# Surrogate-model predictions for possibly hypothetical materials

crystal; space group; case; theory; remark; result
Rh₃SnGe₂; P6/mmm; -; ML-DFT (r2SCAN); -; bulk modulus B_0 164 GPa
Ca₂Au₂In₃; C2/m; -; ML-DFT (r2SCAN); -; formation enthalpy -0.6 eV atom⁻¹
PtCo₁₂B₆; R-3m; -; ML-DFT (r2SCAN); without LO-TO splitting; highest phonon wavenumber at q = 0 (without LO–TO splitting) 632 cm^-1
Gd₇TaSi₁₂Pd₄; Fddd; -; ML-r²SCAN+rVV10; -; bulk modulus B_0 112 GPa
Y2CO; R-3m; (0001) surface; ML-DFT (r2SCAN); -; specific surface energy 1.5 J/m^2
Ag₃Sn/diamond(001) metal-semiconductor junction; -; -; ML-DFT (r2SCAN); -; specific interface energy γ_i 4.6 J/m^2
Ba6HfCu3F22; P-6; -; ML-hybrid DFT (HSE06); -; estimated energy gap 4.9 eV
Bi₂CuAlS₅; Pnma; Nb_Cu; ML-r²SCAN+rVV10 with HSE06 band edges; further charges may be stable; (0/-) defect level above the top of the valence band 1.5 eV
MgZr₄Pt₅; P4/mmm; -; ML-DFT (r2SCAN); -; bulk modulus B_0 165 GPa
RhAsTe; Pca21; -; ML-DFT (r2SCAN); -; electronic part of the relative permittivity (ε_el) 21
amorphous SiO₂–HfO₂ dielectric stack incorporating a layer of Be–Eu–O with cation fractions of 75% Be and 25% Eu; -; -; ML-DFT (r2SCAN); "a learned potential made the glass; this method failed a lab check; the HfO2 is largely crystalline"; threshold voltage shift ΔV_th -0.06 V
orthorhombic RuB₂(110) on a cubic BeS(110) substrate; -; -; ML-r²SCAN+rVV10; this method failed a lab check; separation work 0.9 J/m^2
BaCaBi4O8; R3m; -; ML-DFT (r2SCAN); -; estimated energy gap 1.6 eV
amorphous Si₀.₆Y₀.₂₁Al₀.₁₉O₁.₈; -; -; ML-r²SCAN+rVV10; a learned potential made the glass; modulus of elasticity in tension 83 GPa
amorphous Ge₂₉Se₃₂Sn₁₅Te₂₄; -; -; ML-DFT (r2SCAN); a learned potential made the glass; static dielectric constant 29
La₁₂Cu₅AlSi₃Se₁₂S₁₆; P1; Al_S, growth conditions giving the lowest defect formation energy; ML-r²SCAN with HSE06 band edges; further charges may be stable; midgap formation energy 3.5 eV
CsInBr₄; Pnma; (100) surface; ML-r²SCAN+rVV10; -; ionization energy 6.8 eV
GaP0.125Sb0.875/In0.4375Al0.5625As0.25Sb0.75 on InAs(001); -; -; ML-HSE06+SOC; this method failed a lab check; conduction-band offset (In₀.₄₃₇₅Al₀.₅₆₂₅As₀.₂₅Sb₀.₇₅ minus GaP₀.₁₂₅Sb₀.₈₇₅) 0.3 eV
Cr; Im-3m; dilute Nb solute; ML-DFT (r2SCAN); -; ΔH_sol (elemental solute reference) 0.8 eV
fluorine in copper at 500 K; -; -; ML-DFT (r2SCAN); -; free energy of solute segregation to grain boundaries -1.0 eV
crystalline Zr₃HfC₄/amorphous Al₂O₃ stack; -; -; ML-DFT (r2SCAN); a learned potential made the glass; ideal work of separation with unrelaxed surfaces 1.6 J/m^2
Ba₂W₃O₈; P6₃mc; temperature: 300 K; ML-r²SCAN+U; -; lattice contribution to thermal conductivity in the isotopically pure limit 4 W/mK
CrLi; Pnma; (110) surface; ML-DFT (r2SCAN); -; specific surface energy 1.0 J/m^2
amorphous Cu₆₆Zr₃₄; -; -; ML-DFT (r2SCAN); a learned potential made the glass; formation energy relative to the pure elements -0.1 eV atom⁻¹